| Formula | Space group | Case | Method | Ionization potential [eV] |
|---|---|---|---|---|
| rhombohedral GaOF (10-11) | R-3m | - | ML-r²SCAN+rVV10 | 8.81 |
| Cs2Li2GeO4 | Ibam | (021) surface | ML-r²SCAN | 3.55 |
| K9Na6P35 | P41 | (110) surface | ML-r²SCAN | 4.20 |
| tetragonal Ti6Sc2Zr2SeO22 (2 1 0) | P-4m2 | - | ML-r²SCAN | 7.09 |
| monoclinic Y2NBr2F (1 1 0) | C2/c | - | ML-r²SCAN+rVV10 | 6.08 |
| monoclinic copper platinum tungsten oxide CuPtWO6 (0 1 0) | Pc | - | ML-r²SCAN+rVV10 | 6.91 |
| tetragonal barium titanium oxide Ba4Ti3O10 (0 0 1) | I4/mmm | - | ML-r²SCAN | 3.15 |
| triclinic C20H28N2O10 (0 1 0) | P-1 | - | ML-r²SCAN+rVV10 | 5.53 |
| orthorhombic yttrium bismuth aluminum oxide YBiAl2O6 (1 0 3) | Immm | - | ML-r²SCAN | 6.08 |
| K2AgF4 | Cmce | (100) surface | ML-r²SCAN | 5.21 |
| BiGeTe3 | R-3 | (0001) surface | ML-r²SCAN+rVV10 | 5.29 |
| Si2GeN6 | Pa-3 | (210) surface | ML-r²SCAN | 5.47 |